These calculated values have been blurred a little, so none is exact

ferroelectric orthorhombic hafnium oxide, Sr<sub>Hf</sub>-La<sub>Hf</sub> pair by approximate HSE06 (remark: the host may rearrange around La_Hf–Sr_Hf(0); the host may rearrange around La_Hf(+2); the host may rearrange around Sr_Hf(+2)) → pair binding energy (Fermi level at the host's own trapped hole's level, positive means attraction) -0.96 eV
monoclinic ordered Hf<sub>0.5</sub>Zr<sub>0.5</sub>O<sub>2</sub> in Pc, Mg<sub>Hf</sub>-Al<sub>Zr</sub> pair, an ordered alloy by approximate HSE06 (remark: Al_Zr–Mg_Hf can rearrange into a lower defect) → pair binding energy (Al<sub>Zr</sub> (q = -1) + Mg<sub>Hf</sub> (q = -2) -> (Al<sub>Zr</sub>–Mg<sub>Hf</sub>) (q = -3), positive means attraction) 0.46 eV
CuAu-type In<sub>0.5</sub>Ga<sub>0.5</sub>As, Sn<sub>In</sub>-Si<sub>Ga</sub> pair, an ordered alloy by approximate HSE06 → pair binding energy (neutral pair from neutral constituents, positive means attraction) -0.21 eV
c-silicon, Cl<sub>i</sub>-Sb<sub>Si</sub> pair by approximate HSE06 → pair binding energy (Sb<sub>Si</sub> (q = +1) + Cl<sub>i</sub> (q = 0) + e⁻ -> (Sb<sub>Si</sub>–Cl<sub>i</sub>) (q = 0), positive means attraction) 0.78 eV
baddeleyite (zirconia), Nb<sub>Zr</sub>-Cl<sub>O</sub> pair by approximate HSE06 → trap level E<sub>t</sub> − E<sub>v</sub> (4+/2+) -0.08 eV
wurtzite AlN in P63mc, Li on Al's site next to interstitial H by approximate HSE06 → pair binding energy (Li<sub>Al</sub> (q = 0) + H<sub>i</sub> (q = +1) -> (Li<sub>Al</sub>–H<sub>i</sub>) (q = +1), positive means attraction) 1.41 eV
zinc-blende SiGe in F-43m, P on Ge's site next to P on Ge's site, an ordered alloy by approximate HSE06 (remark: P_Ge–P_Ge can rearrange into a lower defect) → pair binding energy (E<sub>F</sub> at the VBM, positive means attraction) -0.43 eV
c-boron nitride, Si<sub>B</sub>-S<sub>N</sub> pair by approximate HSE06 → trap level E<sub>t</sub> − E<sub>v</sub> (2+/+) 3.85 eV
Ir in Fm-3m, F migration by the interstitial mechanism, fcc by approximate r2SCAN → three-dimensional migration energy 1.59 eV
InGaZnO4 in P2/m, Li on Zn's site next to a vacancy of Ga, an ordered alloy by approximate HSE06 (remark: the host may rearrange around Li_Zn–v_Ga(-1); Li_Zn–v_Ga can rearrange into a lower defect; the host may rearrange around v_Ga(0); v_Ga can rearrange into a lower defect) → pair binding energy (Li<sub>Zn</sub> (q = -1) + V<sub>Ga</sub> (q = 0) -> (Li<sub>Zn</sub>–V<sub>Ga</sub>) (q = -1), positive means attraction) 0.25 eV
rutile germanium dioxide, H<sub>i</sub>-Sb<sub>Ge</sub> pair by approximate HSE06 → pair binding energy (neutral pair from neutral constituents, positive means attraction) 0.09 eV
SrTiO3 in I4/mcm, S migration by the vacancy mechanism, tetragonal, on O's site, paired with a vacancy of O, charge +2 by approximate r2SCAN → three-dimensional migration energy 1.22 eV
wurtzite gallium nitride, Sc<sub>Ga</sub>-Mn<sub>Ga</sub> pair by approximate HSE06 → pair binding energy (E<sub>F</sub> at the VBM, positive means attraction) 0.08 eV
Y3Al5O12 in Ia-3d, N migration by the interstitial mechanism, garnet, charge -1 by approximate r2SCAN → E<sub>mig</sub> along [1 1 -1] 1.18 eV
3C-silicon carbide in F-43m, Zr<sub>i</sub> migration, +4 charge state by approximate HSE06 (remark: In r2SCAN a form with the displaced host atom further from the guest, or the host further rearranged, lies up to 0.5 eV below the lowest compact form) → three-dimensional migration energy 2.74 eV
fcc rhodium in Fm-3m, F<sub>i</sub> migration by approximate r2SCAN → three-dimensional migration energy 1.46 eV
rhombohedral lanthanum aluminate, V<sub>O</sub>-N<sub>O</sub> pair by approximate HSE06 → pair binding energy (N<sub>O</sub> (q = +1) + V<sub>O</sub> (q = +2) -> (N<sub>O</sub>–V<sub>O</sub>) (q = +3), positive means attraction) 0.19 eV
hexagonal lanthanum oxide in P-3m1, C<sub>i</sub> migration, -2 charge state by approximate r2SCAN → migration barrier in the (0 0 1) plane 2.32 eV
α-quartz silica in P3<sub>2</sub>21, Ge<sub>Si</sub>-F<sub>O</sub> pair by approximate HSE06 → pair binding energy (F<sub>O</sub> (q = +1) + Ge<sub>Si</sub> (q = 0) -> (F<sub>O</sub>–Ge<sub>Si</sub>) (q = +1), positive means attraction) 0.2 eV
zinc-blende gallium phosphide in F-43m, Mg<sub>i</sub> migration, +2 charge state by approximate HSE06 → three-dimensional migration energy 1.01 eV
ZrSiO4 in I41/amd, Al migration by the interstitial mechanism, zircon-type, charge +3 by approximate r2SCAN → E<sub>mig</sub> along [0 0 1] 0.36 eV
B4 zinc oxide, V<sub>Zn</sub>-Li<sub>Zn</sub> pair by approximate HSE06 (remark: Li_Zn–v_Zn(+1) can rearrange into a lower defect) → trap level E<sub>t</sub> − E<sub>v</sub> (+/0) -0.35 eV
rutile tin dioxide, N<sub>O</sub>-F<sub>O</sub> pair by approximate HSE06 → pair binding energy (F<sub>O</sub> (q = +1) + N<sub>O</sub> (q = 0) -> (F<sub>O</sub>–N<sub>O</sub>) (q = +1), positive means attraction) 0.58 eV
diamond-cubic Ge in Fd-3m, B on Ge's site next to N on Ge's site by approximate HSE06 → trap level E<sub>t</sub> − E<sub>v</sub> (3-/4-) 0.46 eV